Approximate values from a learned model for materials that may not exist (not simulated directly)

ordered GaAs0.25P0.75(0 1 0) [Amm2] was studied in ML-RPBE, where its ΔE_OH* (RPBE) equals 0.27 eV.
Within ML-r²SCAN+rVV10 with HSE06 band edges, the trigonal La2O2S(0001)/tetragonal SrHBr(001) interface is found to have a valence band offset (La2O2S relative to SrHBr) of 1.01 eV.
Within ML-r2SCAN meta-GGA, Mg3Co5Mn2 [R-3m] is found to have an unscreened plasma frequency of 2.83 eV.
the PbHf0.25Sn0.75O3–KTa0.25Nb0.75O3 heterointerface grown on SrSnO3(001) was studied in an ML model of a dielectric-dependent hybrid + spin-orbit coupling (remark: this method failed a lab check), where its valence band offset (PbHf0.25Sn0.75O3 relative to KTa0.25Nb0.75O3) equals 0.49 eV.
IrMgNa2O4(3 1 -2) [C2/m] was studied in ML-r2SCAN meta-GGA, where its ionization potential (IP) equals 3.49 eV.
Within ML-r²SCAN+D3, Ga18Te51Se15S16 glass (at.%) (remark: a learned potential made the glass) is found to have a predicted gap without tail states of 1.02 eV.
Rb4GeO3(NH2)2 [P21/c] was studied in ML-r2SCAN meta-GGA, where its predicted band gap E_g equals 3.20 eV.
P-3m1 La2O2S(0001) on Cmc21 Si2N2O(010) was studied in ML-r²SCAN+rVV10 with HSE06 band edges, where its valence band offset (La2O2S relative to Si2N2O) equals -0.20 eV.
Within ML-r²SCAN+rVV10, Mg3Cs4Cl10 [I4/mmm] is found to have a m_e* of 0.45 mₑ.
Al13Se63S24 glass (at.%) was studied in ML-r²SCAN with HSE06's shift (remark: a learned potential made the glass; this method failed a lab check), where its predicted optical band gap E_g from the Tauc plot equals 1.49 eV.
Within ML-HSE06 + spin-orbit coupling, the In0.5625Ga0.4375As–In0.25Al0.75As0.375Sb0.625 heterointerface grown on In0.625Ga0.375As(001) (remark: this method failed a lab check) is found to have a conduction band offset (In0.25Al0.75As0.375Sb0.625 relative to In0.5625Ga0.4375As) of 1.06 eV.
Within ML-HSE06 + spin-orbit coupling, the In0.125Al0.875As0.125Sb0.875–Al0.5625Ga0.4375As0.1875Sb0.8125 heterointerface grown on AlSb(001) (remark: this method failed a lab check) is found to have a valence band offset (In0.125Al0.875As0.125Sb0.875 relative to Al0.5625Ga0.4375As0.1875Sb0.8125) of -0.18 eV.
RbSbMnCl6 [P-31c] was studied in ML-r²SCAN+U+rVV10, where its m_e* equals 2.8 mₑ.
Within ML-r²SCAN+rVV10, (In2O3)0.493(SiO2)0.358(WO3)0.149 glass (remark: a learned potential made the glass) is found to have a formation energy of -2.15 eV atom⁻¹.
Within ML-HSE06+D3, N3I [Cmc2_1] is found to have a formation energy per atom of 0.26 eV atom⁻¹.
Within ML-r²SCAN+U, Ni8Zn7MgO16 [R-3m] is found to have an ε_∞ of 4.86.
CoEuSi(1 1 0) [I4_1md] was studied in ML-r2SCAN meta-GGA, where its E_surf equals 1.17 J m-2.
Y2Lu2Cu2Te2Pb2O7 [P1] was studied in ML-HSE06 hybrid DFT, where its predicted band gap E_g equals 1.71 eV.
Within ML-r²SCAN+rVV10 with HSE06 band edges, the HfTe2/1L-BiOBr junction (remark: this method failed a lab check) is found to have an n-type SBH of 0.00 eV.
Within ML-r²SCAN+rVV10, Sn4NiK2 [Ccce] is found to have a predicted band gap E_g of 0.00 eV.
Within ML-HSE06 hybrid DFT, MgS2(1 0 0) [Pa-3] (from the bulk band edges) is found to have an ionization potential (IP) of 6.32 eV.
Within ML-r2SCAN meta-GGA, a neutral Sr-site vacancy in Sr2Ge [Pnma] (μ_Sr at the Sr-rich limit) is found to have a formation enthalpy of 2.32 eV.
A neutral Na-site vacancy in AcNaTeSe [R3m] (μ_Na at the Na-rich limit) was studied in ML-r2SCAN meta-GGA, where its formation enthalpy equals 3.10 eV.
orthorhombic Ir2Si(010) on an orthorhombic Sr3P4(010) substrate was studied in ML-r²SCAN+rVV10 (remark: this method failed a lab check), where its work of interfacial separation equals 2.12 J m-2.
Within ML-r2SCAN meta-GGA, a crystalline Ir3Zr gate on a-ZrO2 (remark: a learned potential made the glass; this method failed a lab check) is found to have a Φ_m,eff of 4.37 eV.
Within ML-r²SCAN with HSE06 band edges, a substitutional Cl impurity at the S site in Sc2SrS4 [Pnma] (at the defect's most favorable μ limit) (remark: further charges may be stable) is found to have a formation energy (E_F = E_g/2) of -0.35 eV.
Within ML-r2SCAN meta-GGA, Al4Li3SiGe9BO29 [P-1] (remark: without LO-TO splitting) is found to have a highest-frequency Γ mode without LO–TO splitting of 1065 1/cm.
InAg2Ca2 [P4/mbm] was studied in ML-r2SCAN meta-GGA, where its incompressibility equals 46.2 GPa.
Within ML-r²SCAN, quasi-harmonic to first order, TiLiSi [P6_3/mmc] is found to have a r²SCAN orientation-averaged coefficient of linear thermal expansion at 300 K of 13.9 ×10⁻⁶ K⁻¹.
Within ML-r²SCAN+rVV10 with HSE06 band edges, Im-3m V(100) on Fm-3m GeTe(100), fit 3 (remark: this method failed a lab check) is found to have an n-type SBH of 0.32 eV.
CoAl(110) on top of antifluorite-structured Li2O(111) was studied in ML-r²SCAN+rVV10 with HSE06 band edges, where its n-type SBH equals 5.33 eV.
Ir3Ce [R-3m] was studied in ML-r²SCAN, from the Fermi surface, where its directionally averaged Drude plasma energy equals 2.33 eV.